# A fitted model's guesses for possibly hypothetical materials (not calculations)

With ML-r2SCAN, we obtain for InWO3 (No. 201) a formation energy of -1.7 eV per atom. Calculations on UIrAl (No. 62) with ML-r2SCAN yield a formation energy of -0.8 eV per atom. With ML-r2SCAN+U, we obtain for K2ThI2Cl4 (No. 12) a formation energy of -2.1 eV per atom. Calculations on Ba4Sr15Mg (P4/mmm) with ML-r2SCAN yield a formation energy of 0.0 eV per atom.